Surrogate-model predictions for real and hypothetical materials (not calculations)

Task: estimate the ML model of the study of adsorption in HSE06+D4 (starting from r²SCAN's structures) result for the (113) surface of Mg6GaBi (Amm2).
Answer: energy of adsorption of OH from the D4-corrected HSE06 hybrid functional -1.69 eV

Q: What does ML-r2SCAN meta-GGA give for the (11-22) surface of InBi2 (P-3m1)?
A: The r²SCAN adsorption energy of N is 1.49 eV.

Q: What does an ML model of the study of adsorption in HSE06 (starting from r²SCAN's structures) give for the (1 1 0) face of AuCu (Pm-3m)?
A: The adsorption energy E_ads of H at the HSE06 level is -0.06 eV.

Task: estimate the ML-r2SCAN meta-GGA result for the (1 1 0) face of Gd3Ni3Sn4 (I-43d).
Answer: r²SCAN adsorption energy of C 2.30 eV

Q: What does ML-RPBE give for the (11-26) face of CrCu3O6 (R-3)?
A: The ΔE_H (RPBE) is -1.54 eV.

Task: estimate the ML model of the study of adsorption in HSE06+D4 (starting from r²SCAN+rVV10's structures) result for the (0001) face of Rh3Y2Zn (R-3m).
Answer: energy of adsorption of CO from the D4-corrected HSE06 hybrid functional -2.96 eV

Task: estimate the ML-RPBE result for the (1 0 1) face of H2ScSe6 (Cm).
Answer: ΔE_ads(CO) at the RPBE level -0.21 eV

Task: estimate the ML-RPBE result for the (1 0 1) face of BaCu2S3Sr (P21).
Answer: ΔE_C (RPBE) 4.57 eV

Task: estimate the ML-r2SCAN meta-GGA result for the (01-15) face of CoCuO2 (R-3m).
Answer: E_ads of CO (r2SCAN) -1.60 eV

Q: What does ML-BEEF-vdW, on RPBE's structures give for the (0 0 1) face of CuZr (Cm)?
A: The BEEF-vdW hydrogen adsorption energy E_ads is -0.77 eV.

Q: What does ML-r2SCAN meta-GGA give for the (0001) face of TeZr2 (P-62m)?
A: The r²SCAN adsorption energy of C is 0.64 eV.

Q: What does ML-r2SCAN meta-GGA give for the (0001) face of GaHoNi2 (P63/mmc)?
A: The E_ads of H2O (r2SCAN) is -1.05 eV.

Task: estimate the ML-r2SCAN meta-GGA result for the (1 1 0) face of L21 FeNi2Sn.
Answer: E_ads of CO (r2SCAN) -1.73 eV

Q: What does an ML model of the study of adsorption in HSE06+D4 (starting from r²SCAN's structures) give for the (1 0 3) face of IrNi3Si4Ti2 (P4mm)?
A: The ΔE_O* (HSE06+D4) is -1.74 eV.

Q: What does ML-RPBE give for the (0 0 1) face of GePt9Zr2 (P4/mmm)?
A: The ΔE_ads(OH) at the RPBE level is 0.19 eV.

Q: What does ML-RPBE give for the (0 1 1) face of C2NiSc (Ima2)?
A: The ΔE_ads(OH) at the RPBE level is -1.70 eV.

Q: What does ML-RPBE give for the (0 1 0) face of hübnerite (manganese tungstate)?
A: The ΔE_H (RPBE) is 0.86 eV.

Q: What does ML-RPBE give for the (0001) surface of Sr3TiV2O9 (P-3m1)?
A: The ΔE_H (RPBE) is -0.42 eV.

Q: What does ML-RPBE give for the (1 0 0) face of Fe5Ge2 (C2/c)?
A: The ΔE_H (RPBE) is -0.22 eV.

Q: What does an ML model of the study of adsorption in HSE06+D4 (starting from r²SCAN's structures) give for the (1 3 0) face of CoPt2Sc (Cmcm)?
A: The energy of adsorption of COOH from the D4-corrected HSE06 hybrid functional is -2.06 eV.

Q: What does ML-r2SCAN meta-GGA give for the (1 1 1) face of Sc3Ti (Pm-3m)?
A: The E_ads of NH3 (r2SCAN) is -1.22 eV.

Q: What does ML-RPBE give for the (1 1 1) face of CuGe2N2NiSrTa (Pmm2)?
A: The ΔE_O (RPBE) is -0.54 eV.

Task: estimate the ML-RPBE result for the (1 1 0) face of OS7Te16 (Im-3m).
Answer: ΔE_H (RPBE) 0.03 eV

Task: estimate the ML-RPBE result for the (0 0 1) face of Ba6Si2Sr (P4/mmm).
Answer: ΔE_N (RPBE) -0.97 eV